Properties predicted by machine learning for possibly hypothetical materials:

Ba3Pt2As4 [C2/m]
functional: ML-DFT (r2SCAN)
average interband ε₂ between 800 and 2500 nm: 11.7

C2HfZr2 [C2/c]
functional: ML-DFT (r2SCAN)
CIE 1976 lightness: 70.4

hexagonal Pd2Si(0001)/tetragonal CuGaSe2(101)
functional: ML-r2SCAN+rVV10 with HSE06 band edges
remark: this method failed a lab check
Schottky barrier height for holes: 0.71 eV

AgBa2Pd2 [Immm]
functional: ML-DFT (r2SCAN)
maximum ρλ over the transport axes: 35.3 ×10⁻¹⁶ Ω m²

CsDySb2Se6Si [Pna21]
functional: ML-r2SCAN+rVV10 and PBEsol+U
maximum longitudinal piezoelectric coefficient d33*: 8.1 pC/N

Nb2O9Pd4 [P63/m]
functional: ML-DFT (r2SCAN)
elastic stiffness constant C11: 203 GPa

elpasolite Br6Cs2GdNa
functional: ML-r2SCAN+rVV10 shifted to the HSE06 gap
V-number: 42.9

TiSi2(010) [Cmcm]/hexagonal AgCoO2(0001)
functional: ML-r2SCAN+rVV10 with HSE06 band edges
remark: this method failed a lab check
Schottky barrier height for holes: 1.27 eV

AlBF2O3Sr [P-62c], Ni replacing Al (NiAl), in the growth environment that most promotes this defect
functional: ML-r2SCAN with HSE06 band edges
remark: further charges may be stable
formation energy (charge +1, Fermi level at VBM): -0.40 eV

Ir5PdSr6 [Cmmm]
functional: ML-DFT (r2SCAN)
energy of cohesion: 4.29 eV atom⁻¹

InRh2Y5 [P2/m]
functional: ML-DFT (r2SCAN)
density of states at the Fermi level: 0.78 per eV per atom

DyNi3Be2 [P6/mmm]
functional: ML-DFT (r2SCAN)
density of states at the Fermi level: 0.390 per eV per atom

ordered Cs1.5Na0.5AgH3 [P-3m1]
functional: ML-r2SCAN shifted to the HSE06 gap
long-wavelength refractive index: 1.82

K2ScTe4Y [P2/m]
functional: ML-r2SCAN+rVV10
average volume per atom: 33.6 Å³/atom

CuGaMo2O8 [P2/c]
functional: ML-r2SCAN+U
vib. free energy (600 K): -41 meV per atom

CuNiRh2 [I-4m2]
functional: ML-DFT (r2SCAN)
percentage of solar radiation absorbed by an opaque slab: 24.7 %